Machine-learning estimates for real and hypothetical materials (not calculations).

ML-DFT-r2SCAN run on orthorhombic Sr₂Li₂Y₆PN₃ in Cmcm, orthorhombic finished: rms Fermi velocity = 2.6 ×10⁵ m/s
ML-DFT-r2SCAN run on cubic Y₂PaPt₅Rh₁₀ in F-43m, cubic finished: rms Fermi velocity = 3.3 ×10⁵ m/s
ML-r²SCAN+U run on NaAl2CrSi2 in Pmn21 finished: rms Fermi velocity = 3.8 ×10⁵ m/s
ML-DFT-r2SCAN run on rhombohedral Y₂Sc₁₆Rh in R3m, rhombohedral finished: rms Fermi velocity = 1.3 ×10⁵ m/s
ML-DFT-r2SCAN run on trigonal GaCuPd₈Pt₁₄ in P-3m1, trigonal finished: rms Fermi velocity = 3.1 ×10⁵ m/s
ML-DFT-r2SCAN run on orthorhombic Cr₂MoAsB₃ in Cmcm, orthorhombic finished: rms Fermi velocity = 2.5 ×10⁵ m/s
ML-DFT-r2SCAN run on Mg4Zr2Sc in Cm finished: rms Fermi velocity = 3.2 ×10⁵ m/s
ML-DFT-r2SCAN run on NbMoIr6 in P63/mmc finished: rms Fermi velocity = 5.6 ×10⁵ m/s
ML-DFT-r2SCAN run on cubic Sc₄CuAg in F-43m, cubic finished: rms Fermi velocity = 1.2 ×10⁵ m/s
ML-DFT-r2SCAN run on cubic HfTaTi₄ in F-43m, cubic finished: rms Fermi velocity = 2.1 ×10⁵ m/s
ML-DFT-r2SCAN run on triclinic Zr₈CN₂ in P-1, triclinic finished: rms Fermi velocity = 2.3 ×10⁵ m/s
ML-DFT-r2SCAN run on monoclinic Zr₅TaInNi₁₇ in Cc, monoclinic finished: rms Fermi velocity = 1.8 ×10⁵ m/s
ML-DFT-r2SCAN run on tetragonal Cu₂CoSn in P4/mmm, tetragonal finished: rms Fermi velocity = 6.3 ×10⁵ m/s
ML-DFT-r2SCAN run on orthorhombic LaTiCuAl in Pma2, orthorhombic finished: rms Fermi velocity = 2.4 ×10⁵ m/s
ML-DFT-r2SCAN run on trigonal Mg₃Ag₄Sn₈Ge in P-3, trigonal finished: rms Fermi velocity = 7.4 ×10⁵ m/s
ML-DFT-r2SCAN run on triclinic Ir₃NiSn in P-1, triclinic finished: rms Fermi velocity = 2.5 ×10⁵ m/s
ML-DFT-r2SCAN run on orthorhombic MoCu₅Ga₂ in Pbam, orthorhombic finished: rms Fermi velocity = 4.4 ×10⁵ m/s
ML-DFT-r2SCAN run on monoclinic La₄Sc₂Ga₂Ni₉ in Cm, monoclinic finished: rms Fermi velocity = 2.6 ×10⁵ m/s
ML-DFT-r2SCAN run on tetragonal P₆SrAl in I4/mmm, tetragonal finished: rms Fermi velocity = 5.4 ×10⁵ m/s
ML-DFT-r2SCAN run on Mn2ZnAg8Ir in Imm2 finished: rms Fermi velocity = 5.9 ×10⁵ m/s
ML-DFT-r2SCAN run on tetragonal La₂ScSnC in P4/mmm, tetragonal finished: rms Fermi velocity = 3.8 ×10⁵ m/s
ML-DFT-r2SCAN run on tetragonal CuY₆Ga in P4/mmm, tetragonal finished: rms Fermi velocity = 2.3 ×10⁵ m/s
ML-DFT-r2SCAN run on orthorhombic Ba₃V₆SnMo₂As₅ in Cmcm, orthorhombic finished: rms Fermi velocity = 2.2 ×10⁵ m/s
ML-DFT-r2SCAN run on Ni14AlAs in P4/mmm finished: rms Fermi velocity = 2.2 ×10⁵ m/s
ML-DFT-r2SCAN run on tetragonal ScCoRuP₂ in I-4m2, tetragonal finished: rms Fermi velocity = 4.8 ×10⁵ m/s
ML-DFT-r2SCAN run on CuSi3NiGe in C2/m finished: rms Fermi velocity = 6.9 ×10⁵ m/s
ML-DFT-r2SCAN run on orthorhombic HfRhTe₃ in Cmcm, orthorhombic finished: rms Fermi velocity = 4.0 ×10⁵ m/s
ML-DFT-r2SCAN run on monoclinic Nb₂Ni₈Sb in C2/m, monoclinic finished: rms Fermi velocity = 2.1 ×10⁵ m/s
ML-r²SCAN+rVV10 run on trigonal InSn₅Br₃Cl₃ in P-3, trigonal finished: rms Fermi velocity = 4.9 ×10⁵ m/s
ML-DFT-r2SCAN run on trigonal Hf₂NbFe₃Co₂P₆ in P-3m1, trigonal finished: rms Fermi velocity = 2.4 ×10⁵ m/s
ML-DFT-r2SCAN run on tetragonal ZrTi₃Mn₂ in P4/mmm, tetragonal finished: rms Fermi velocity = 2.9 ×10⁵ m/s
ML-DFT-r2SCAN run on cubic AgV₄Se₈ in F-43m, cubic finished: rms Fermi velocity = 1.9 ×10⁵ m/s